Surrogate-model predictions

Calculations on a nearest-neighbor pair of substitutional Sn on the Al sublattice and a Li_Al substitution in α-Al2O3 (R-3c) with ML-estimated HSE06 yield a pair binding energy for a Fermi level at mid-gap of 1.2 eV.